Machine-learned estimates follow: all values approximate what the named method would give, and none is a calculation or measurement. Some random noise has been added.

ML-DFT (r2SCAN) predicts the dopant segregation energy for a single hafnium interstitial at the Ge(110) face beneath a layer of NbSi2 (remark: an idealized interface) to be about -3.12 eV.
The entry for the (As(Ge) + Zrᵢ) complex in germanium (Ge) records the ML-hybrid DFT (HSE06) association energy (neutral defects, positive if bound) as about 0.5 eV.
Note on Br on Ge's site next to O on Si's site in zinc-blende SiGe (F-43m, an ordered alloy): binding energy (positive if they attract) (between neutral defects) with ML-hybrid DFT (HSE06) is 2.5 eV.
For the Br_Ge–Ru_Ge center in Ge, ML-hybrid DFT (HSE06) gives the association energy (energy cost of separating the pair) for neutral defects as 1.3 eV.
The relaxed work of adhesion for the Au(111)/PdSi(111) junction incorporating 1.4e15 chromium atoms per square centimetre (remark: this method has passed no lab check, and failed one on pairs that react), according to ML-r2SCAN+rVV10, is about 3.3 J/m2.
The impurity-modified work of separation obtained with ML-DFT (r2SCAN) for Li(110)/ZrN(001) with sulfur impurities at 1.3e15 cm⁻² between film and substrate (remark: not checked against measurements) is about 0.33 J/m2.
If ML-DFT (r2SCAN) is used for TiN(001) on Mo2C(111) with manganese at an areal density of 13.6 nm^-2 where the two meet (remark: not checked against measurements), the resulting relaxed film-substrate work of separation is 3.7 J/m2.
For manganese at a site normally held by Mo immediately neighbouring a single sulfur adatom in monolayer MoSe2, the ML-hybrid DFT (HSE06) binding energy (separated minus paired, all defects neutral) is about 0.87 eV.
The predicted relaxed separation energy per unit area for the Ru(0001)-on-B-terminated ScB2(11-21) interface carrying hydrogen at 0.20 monolayer coverage (remark: this method has passed no lab check, and failed one on pairs that react), using ML-r2SCAN+rVV10, is 4.4 J/m2.
